Machine-learning estimates, not calculations

formula  space group  case  functional  remark  result
hafnon, HfSiO4  -  Nb_Hf substitutional defect as a nearest neighbour of substitutional Fe on the Hf site  ML-predicted HSE06  shallow levels aren't counted  (+2/+1) level measured from the valence band maximum 0.4 eV
α-Al2O3  -  substitutional Fe on the Al sublattice next to Ti at an Al site  surrogate HSE06  shallow levels aren't counted  transition level above valence band (+2/+1) 0.69 eV
bixbyite In2O3  Ia-3  interstitial In atom and the F-on-O substitution on neighbouring sites  ML-HSE06  shallow levels aren't counted  transition level above valence band (+4/+2) 1.99 eV
wurtzite GaN  -  vacancy left by a missing N atom and a single Si atom replacing Ga side by side  ML-estimated HSE06  shallow levels aren't counted  transition level above valence band (+2/+1) 2.43 eV
hexagonal La2O3  P-3m1  C on La's site next to Hf on La's site  ML-estimated HSE06  shallow levels aren't counted  (+4/+3) level measured from the valence band maximum 0.41 eV
polar orthorhombic HfO2  Pca21  nearest-neighbor pair of a Li_i interstitial and an extra, interstitial Fe atom  ML-estimated HSE06  shallow levels aren't counted  +2/+1 ionization level above the VBM 3.38 eV
bulk 2H-MoS2  -  1NN complex of a single O atom replacing S with an extra Cu atom between lattice sites  surrogate HSE06  shallow levels aren't counted  (+1/0) level measured from the valence band maximum 1.15 eV
Hf0.5Zr0.5O2 in hafnia's polar orthorhombic form, with Hf and Zr in alternate (001) planes  -  Re at a site normally held by Zr as a nearest neighbour of Al on the Hf sublattice  surrogate HSE06  shallow levels aren't counted  -1/-2 level relative to the VBM 4.68 eV
2H-AlN  -  N monovacancy paired with As on the N sublattice at nearest-neighbour distance  ML-estimated HSE06  shallow levels aren't counted  location of ε(+2/+1) above the valence band edge 1.09 eV
α-quartz SiO2  -  Ga on O's site next to interstitial Cu  ML-HSE06  shallow levels aren't counted  +1/0 charge-state transition energy above the VBM 3.37 eV
diamond-cubic Ge  Fd-3m  complex of a single Cr atom replacing Ge and substitutional Ga on the Ge site at nearest-neighbour separation  estimated HSE06  shallow levels aren't counted  ε(0/-1) referenced to the valence band edge 0.08 eV
monoclinic ZrO2  -  Nb at a Zr site beside a Li_Zr substitution  ML-estimated HSE06  shallow levels aren't counted  transition level for +1/0 relative to the VBM 0.92 eV
4H-SiC  -  complex of substitutional Au on the C sublattice and a F interstitial  ML-HSE06  shallow levels aren't counted  -2/-3 charge-state transition energy above the VBM 3.14 eV
MgO  Fm-3m  Y on Mg's site next to interstitial Cl  ML-estimated HSE06  shallow levels aren't counted  ε(+2/+1) referenced to the valence band edge 2.63 eV
bixbyite Sc2O3  -  Sn substituting for Sc paired with Si occupying one Sc site at nearest-neighbour distance  ML-estimated HSE06  shallow levels aren't counted  location of ε(+2/0) above the valence band edge 4.02 eV
c-Si  -  As-on-Si substitution immediately neighbouring one Ag atom in place of a host Si atom  ML-predicted HSE06  shallow levels aren't counted  thermodynamic +1/0 level above the valence band 0.32 eV